Approximate values from a learned model for real and hypothetical materials.

Task: estimate the ML-r2SCAN+rVV10 result for calcium selenide(110) surface [Fm-3m] (from the bulk band edges).
Answer: ionization potential 5.03 eV

Q: What does ML-HSE06 give for K2Na3Ni5F15(113) surface [P1] (from the bulk band edges)?
A: The ionization potential is 7.84 eV.

Task: estimate the ML-r2SCAN+rVV10 result for Mn2SnGeBi2Se7S6(100) surface [Pc] (from the bulk band edges).
Answer: ionization potential 5.62 eV

Q: What does ML-r²SCAN give for Ba6PdRu2O12Cl2(01-12) surface [P-3m1] (from the bulk band edges)?
A: The ionization potential is 3.88 eV.

Task: estimate the ML-r2SCAN+rVV10 result for tungsten telluride(0001) surface [P6_3/mmc] (from the bulk band edges).
Answer: ionization potential 4.76 eV

Q: What does ML-r2SCAN+U give for Co(SO4)F(001) surface [P-1] (from the bulk band edges)?
A: The ionization potential is 9.10 eV.

Task: estimate the ML-r²SCAN result for Ca4SiN4(001) surface [P2_1/c] (from the bulk band edges).
Answer: ionization potential 2.05 eV

Q: What does ML-r²SCAN give for BaCa4Li2N4(100) surface [P4/ncc] (from the bulk band edges)?
A: The ionization potential is 2.10 eV.

Task: estimate the ML-HSE06 result for magnesium germanium nitride(210) surface [Pna2_1] (from the bulk band edges).
Answer: ionization potential 6.44 eV

Q: What does ML-HSE06 give for manganese chromite(010) surface [Cmcm] (from the bulk band edges)?
A: The ionization potential is 5.88 eV.

Task: estimate the ML-HSE06 result for CeTiO4(010) surface [P2/c] (from the bulk band edges).
Answer: ionization potential 8.21 eV

Task: estimate the ML-r2SCAN+rVV10 result for Ca2GeS4(101) surface [Pnma] (from the bulk band edges).
Answer: ionization potential 6.16 eV

Task: estimate the ML-r2SCAN+U+rVV10 result for Na2TiV2O6(10-1) surface [C2/m] (from the bulk band edges).
Answer: ionization potential 3.96 eV

Task: estimate the ML-r²SCAN result for strontium pyroborate(10-1) surface [P-1] (from the bulk band edges).
Answer: ionization potential 5.36 eV

Q: What does ML-HSE06 give for SmTiO3I(001) surface [C2/m] (from the bulk band edges) (remark: 4f levels left out)?
A: The ionization potential is 7.13 eV.

Task: estimate the ML-r2SCAN+U result for the (021) surface of CuScO(NO4) [Cm] (from the bulk band edges).
Answer: ionization potential 6.97 eV

Task: estimate the ML-HSE06 result for TlGa7Al24N32(010) surface [Cm] (from the bulk band edges).
Answer: ionization potential 6.43 eV

Q: What does ML-r²SCAN give for MgAl2Se4(101) surface [Pnma] (from the bulk band edges)?
A: The ionization potential is 6.84 eV.

Q: What does ML-HSE06 give for Bi2TeS2(0001) surface [R-3m] (from the bulk band edges)?
A: The ionization potential is 6.31 eV.

Task: estimate the ML-r2SCAN+rVV10 result for Cs2PdS(010) surface [Cmcm] (from the bulk band edges).
Answer: ionization potential 1.75 eV

Task: estimate the ML-HSE06 result for Ba6SeRu2O12Cl2(01-11) surface [P-3m1] (from the bulk band edges).
Answer: ionization potential 4.81 eV

Q: What does ML-r²SCAN give for Tl2Ag(SO4)2·6H2O(11-1) surface [P2_1/c] (from the bulk band edges)?
A: The ionization potential is 5.99 eV.

Q: What does ML-r²SCAN give for DyMoB4(111) surface [Pbam] (from the bulk band edges) (remark: 4f levels left out)?
A: The ionization potential is 4.11 eV.

Task: estimate the ML-HSE06 result for SnSiO3(110) surface [P2_1/c] (from the bulk band edges).
Answer: ionization potential 6.14 eV

Task: estimate the ML-r²SCAN result for Ag2CdSiS4(110) surface [P1] (from the bulk band edges).
Answer: ionization potential 5.93 eV

Task: estimate the ML-r²SCAN result for Hf5Mg6Zn4O20(110) surface [P-1] (from the bulk band edges).
Answer: ionization potential 6.29 eV

Q: What does ML-HSE06 give for Ba4Si3O10(010) surface [Fmm2] (from the bulk band edges)?
A: The ionization potential is 5.00 eV.

Task: estimate the ML-HSE06 result for SrCaSn(101) surface [Pnma] (from the bulk band edges).
Answer: ionization potential 3.13 eV

Q: What does ML-r²SCAN give for YNi2O4(20-1) surface [C2/c] (from the bulk band edges)?
A: The ionization potential is 5.17 eV.

Q: What does ML-r2SCAN+U give for Mn2Si2SnGeO12(110) surface [P4_2nm] (from the bulk band edges)?
A: The ionization potential is 7.80 eV.

Task: estimate the ML-r²SCAN result for neodymium(III) arsenate(110) surface [C2/c] (from the bulk band edges) (remark: 4f levels left out).
Answer: ionization potential 5.95 eV

Q: What does ML-r²SCAN give for Sr2LaNbO6(100) surface [P2_1/c] (from the bulk band edges)?
A: The ionization potential is 5.57 eV.